Surrogate-model predictions

ML-predicted r2SCAN+rVV10 predicts that L21 Co₂MnAl (100) with a fcc palladium (100) overlayer has an ideal work of separation of 5.43 J m⁻². ML-predicted r2SCAN+rVV10 predicts that fcc nickel (111) with a C15 NdMg₂ (111) overlayer has an ideal work of separation of 3.19 J m⁻². ML-predicted r2SCAN+rVV10 gives Fdd2 PtF4(010) on Pnma BaI2(001) an ideal work of separation of 1.27 J m⁻². ML-predicted r2SCAN+rVV10 gives fcc rhodium (100) with a bcc tantalum (100) overlayer an ideal work of separation of 5.58 J m⁻². ML-predicted r2SCAN+rVV10 predicts that L21 Co₂FeAl (110) with a cubic scandium antimonide (100) overlayer has an ideal work of separation of 2.16 J m⁻². ML-predicted r2SCAN+rVV10 gives hexagonal tantalum diboride (101̄1) with a hexagonal LaCu₂ (101̄1) overlayer an ideal work of separation of 2.57 J m⁻². ML-predicted r2SCAN+rVV10 predicts that zinc-blende beryllium telluride (100) with a hexagonal Ta₄AlC₃ (0001) overlayer (remark: this method failed a lab check: work of separation) has an ideal work of separation of 2.12 J m⁻². ML-predicted r2SCAN+rVV10 gives α-Ga (001) with a hexagonal molybdenum mononitride (101̄1) overlayer an ideal work of separation of 2.03 J m⁻². ML-predicted r2SCAN+rVV10 gives the tantalum pentoxide (110) (B-type pentoxide type)–hafnium (0001) interface (remark: this method failed a lab check: a work of adhesion's change between two substrates) an ideal work of separation of 2.52 J m⁻². ML-predicted r2SCAN+rVV10 gives Fm-3m MgSe(100) on P63mc BeO(10-10) an ideal work of separation of 0.45 J m⁻². ML-predicted r2SCAN+rVV10 gives CsCl-type NdZn (110) with a hexagonal tantalum diboride (0001) overlayer an ideal work of separation of 3.43 J m⁻². ML-predicted r2SCAN+rVV10 gives tetragonal dicobalt boride (211) with a titanium disilicide (010) [Cmcm] overlayer an ideal work of separation of 4.27 J m⁻². ML-predicted r2SCAN+rVV10 predicts that α-Ga (100) with a B2 ErMg (111) overlayer has an ideal work of separation of 2.61 J m⁻². ML-predicted r2SCAN+rVV10 predicts that tetragonal manganese(II) fluoride (101) with an orthorhombic calcium chloride (110) overlayer has an ideal work of separation of 0.61 J m⁻². ML-predicted r2SCAN+rVV10 gives Pm-3m HoTl(100) on I4/mmm MoSi2(001) an ideal work of separation of 3.45 J m⁻². ML-predicted r2SCAN+rVV10 predicts that the K-terminated potassium magnesium fluoride (001) (cubic perovskite type)–niobium (110) interface (remark: this method failed a lab check: a work of adhesion's change between two substrates) has an ideal work of separation of 0.34 J m⁻². ML-predicted r2SCAN+rVV10 gives Pm-3m LaCd(111) on P-31m BaSb2O6(11-20) (remark: this method failed a lab check: work of separation) an ideal work of separation of 3.72 J m⁻². ML-predicted r2SCAN+rVV10 predicts that tetragonal Ba₂ZrO₄ (001) with a rhombohedral zirconium dichloride (0001) overlayer has an ideal work of separation of 0.2 J m⁻². ML-predicted r2SCAN+rVV10 predicts that Pm-3m Ba3SnO(111) on P63/mmc Ti2AlN(0001) has an ideal work of separation of 2.33 J m⁻². ML-predicted r2SCAN+rVV10 gives tetragonal titanium diantimonide (101) with an orthorhombic YGe₃ (010) overlayer an ideal work of separation of 1.91 J m⁻². ML-predicted r2SCAN+rVV10 gives cubic sodium bromide (100) with an orthorhombic silver sulfate (001) overlayer an ideal work of separation of 0.54 J m⁻². ML-predicted r2SCAN+rVV10 predicts that tetragonal Cu₂HgSiTe₄ (110) with a cubic titanium nitride (100) overlayer (remark: this method failed a lab check: work of separation) has an ideal work of separation of 0.81 J m⁻². ML-predicted r2SCAN+rVV10 predicts that trigonal BaMg₂As₂ (0001) with a cubic lithium telluride (111) overlayer has an ideal work of separation of 1.05 J m⁻². ML-predicted r2SCAN+rVV10 gives trigonal CaMg₂As₂ (0001) with a tetragonal iron platinum (100) overlayer (remark: this method failed a lab check: work of separation) an ideal work of separation of 2.28 J m⁻².